Ho2Sc2Ru8SO25 (space group R3), neutral O vacancy, O-rich
functional: ML-DFT (r2SCAN)
ΔEf: 2.68 eV